# Neural-network predictions for materials that may not exist (not simulated directly)

Task: estimate the ML-r2SCAN result for a neutral Sc vacancy defect in orthorhombic W$_{4}$V$_{2}$Sc$_{5}$ (Pbam, no. 55) (Sc-rich).
Answer: energy of formation 2.3 eV

Task: estimate the ML-r2SCAN result for a neutral Sb vacancy defect in monoclinic PtSbSe$_{4}$ (C2/m, no. 12) (Sb-rich).
Answer: energy of formation 1.9 eV

Q: What does ML-r2SCAN give for a neutral N vacancy defect in monoclinic Ca$_{7}$Si$_{2}$NbN$_{9}$ (P2$_{1}$/m, no. 11) (N-rich)?
A: The energy of formation is 3.6 eV.

Q: What does ML-r2SCAN+rVV10 give for a neutral Sb vacancy in CdSiSb2 (I-42d) (Sb-rich)?
A: The energy of formation is 2.0 eV.

Task: estimate the ML-r2SCAN result for a neutral O vacancy defect in cubic TiO$_{2}$ (Pa-3, no. 205) (O-rich).
Answer: energy of formation 4.7 eV

Q: What does ML-r2SCAN give for a neutral Ba vacancy defect in triclinic ThLi$_{9}$BaO$_{6}$ (P1, no. 1) (Ba-rich)?
A: The energy of formation is 1.3 eV.

Task: estimate the ML-r2SCAN result for a neutral Te vacancy defect in orthorhombic ordered Ti$_{3}$B$_{3}$Te$_{0.6}$S$_{0.4}$ (Cmcm, no. 63) (Te-rich).
Answer: energy of formation 2.2 eV

Q: What does ML-r2SCAN give for a neutral Sr vacancy defect in tetragonal PbSr$_{2}$O$_{4}$ (I4/mmm, no. 139) (Sr-rich)?
A: The energy of formation is 8.5 eV.

Task: estimate the ML-PBEsol result for a neutral O vacancy defect in monoclinic Ta$_{3}$GaAg$_{3}$CuO$_{12}$ (P2$_{1}$/m, no. 11) (O-rich).
Answer: energy of formation 1.0 eV

Task: estimate the ML-r2SCAN result for a neutral O vacancy defect in monoclinic WBiBaKO$_{6}$ (P2$_{1}$/m, no. 11) (O-rich).
Answer: energy of formation 4.0 eV

Task: estimate the ML-r2SCAN result for a neutral B vacancy in Fe12BP5 (P-62m) (B-rich).
Answer: energy of formation 0.8 eV

Task: estimate the ML-r2SCAN+rVV10 result for a neutral Te vacancy defect in orthorhombic AlMnCuTe$_{3}$ (C222$_{1}$, no. 20) (Te-rich).
Answer: energy of formation 3.2 eV

Q: What does ML-r2SCAN give for a neutral O vacancy defect in orthorhombic Mn$_{2}$AcBa$_{3}$O$_{8}$ (Amm2, no. 38) (O-rich)?
A: The energy of formation is 3.0 eV.

Task: estimate the ML-r2SCAN result for a neutral B vacancy defect in trigonal BeB$_{2}$ (P-3m1, no. 164) (B-rich).
Answer: energy of formation 1.1 eV

Task: estimate the ML-r2SCAN result for a neutral O vacancy in SrY7GaAl7O24 (R3) (O-rich).
Answer: energy of formation 0.1 eV

Task: estimate the ML-r2SCAN result for a neutral O vacancy defect in monoclinic VHf$_{3}$O$_{6}$ (Cc, no. 9) (O-rich).
Answer: energy of formation 6.1 eV